Source of all values: a machine-learned model estimating the named method's output, not calculations or measurements. Some random noise has been added.

This section concerns interstitial Li next to interstitial Zr in ceria (CeO2) (Fm-3m), whose binding energy of the complex for neutral pair from neutral constituents (> 0 is attractive) in ML-predicted hybrid DFT (HSE06) is 0.89 eV.
The short answer is that the ML-predicted hybrid DFT (HSE06) E_bind (energy released on pairing) for neutral pair from neutral constituents for a cobalt–magnesium defect pair (Co_B–Mg_B) in h-BN (P6_3/mmc, No. 194) is about 0.58 eV.
The binding energy of the complex (energy cost of separating the pair) for neutral defects that ML-predicted hybrid DFT (HSE06) assigns to a nearest-neighbor C_O–Te_O pair in bixbyite In2O3 is 1.25 eV.
In the ML-predicted hybrid DFT (HSE06) description of O-site H adjacent to the Ru interstitial in zircon (ZrSiO₄), the pair binding energy (energy cost of separating the pair) for neutral defects is 3.1 eV.
